ML-DFT-r2SCAN predicts that Ba7Ca5 (space group Cmmm) has a formation energy of 0.03 eV per atom.

ML-DFT-r2SCAN predicts that TiMnAs2 (space group P-3m1) has a plasma energy of 3.60 eV.

an ML model of the study of adsorption in HSE06+D4 (starting from r2SCAN's structures) gives the (110) surface of Y3AlO6 (space group Cmc21) an energy of adsorption of fluorine from D4-corrected HSE06 of 0.53 eV.

ML-DFT-r2SCAN predicts that a (2-1-12)-oriented surface of AgSiTe3 (space group P-31m) has an E_vac − E_F of 5.03 eV.

an ML model of the study of a defect (r2SCAN, against HSE06's band edges, with one trapped carrier's self-interaction removed) predicts that Mn on V's site in GaV3O9 (space group P63/m) (remark: further charges may be stable) has an E_f(defect) at E_F = (E_V + E_C)/2 for the most favorable chemical potentials of 1.87 eV.

ML-r2SCAN+rVV10 with HSE06 band edges predicts that a tetragonal Hf3Si2(100) contact on hexagonal AlN(10-10) (remark: this method failed a lab check) has a Schottky barrier Φ_n of 2.25 eV.

ML-r2SCAN+U+rVV10 predicts that Ba3Mn4Co4Ge2O21 (space group C2/m) has a formation energy of -2.00 eV per atom.

ML-r2SCAN with hybrid band edges gives amorphous Ti0.7Nd0.3O1.85 on top of 4H-SiC (remark: a learned potential made the glass; this method failed a lab check; 4f levels left out) an electron tunneling barrier of -0.30 eV.

ML-r2SCAN+rVV10 with HSE06 band edges gives a hexagonal WC(10-10) contact on cubic CaO(100) (remark: this method failed a lab check) a Schottky barrier Φ_n of 4.24 eV.

ML-DFT-r2SCAN predicts that KEr3VZn4SnS12 (space group P-1) has an optical dielectric constant of 6.11.

ML-DFT-r2SCAN gives the (001) surface of La2SnO2Se3 (space group Pnma) (from the bulk band edges) an ionization energy of 5.23 eV.

ML-r2SCAN+rVV10 predicts that C9H21Bi (space group Pc) has a B_0 of 9.1 GPa.

ML-DFT-r2SCAN gives a (101)-oriented surface of AgInTe2 (space group P4_2/m) a specific surface energy of 0.15 J/m2.

ML-DFT-r2SCAN predicts that SrAg2Se2 (space group I4/mmm) has a clamped-ion permittivity ε_∞ computed with the r2SCAN functional of 7.82.

ML-DFT-HSE06 predicts that Hg3As4O12I2 (space group P-1) has an estimated bandgap of 2.19 eV.

ML-DFT-r2SCAN predicts that a (201)-oriented surface of YbMgGe (space group Pnma) has a specific surface energy of 1.02 J/m2.

ML-r2SCAN+U predicts that CuSb2F12 (space group P-1) has a B_0 of 23.6 GPa.

ML-DFT-r2SCAN gives amorphous Sb60Ta36Y4 oxynitride with 6% N (remark: a learned potential made the glass) an E_form of -2.16 eV per atom.

ML-DFT-r2SCAN predicts that NiCu5Au6 (space group Immm) has a formation energy of -0.01 eV per atom.

ML-r2SCAN+U predicts that TiNbO4 (space group I4_1md) has an effective mass of holes of 4.7 m_e.

ML-r2SCAN+rVV10 predicts that C4H2F2N2O3 (space group P2_12_12_1) has an effective mass of holes of 13.5 m_e.

ML-r2SCAN+U predicts that Ti2O2(PO4) (space group C2/m) has an average linear thermal expansion coefficient at 300 K of 4.9 ppm/°C.

ML-r2SCAN with HSE06 band edges gives the NiP/c-BN(001) contact (remark: this method failed a lab check) a Schottky barrier Φ_n of 3.04 eV.

ML-DFT-r2SCAN gives amorphous Si64Al29Sr5Y2 oxide (remark: a learned potential made the glass) an estimated bandgap with tail states of 4.64 eV.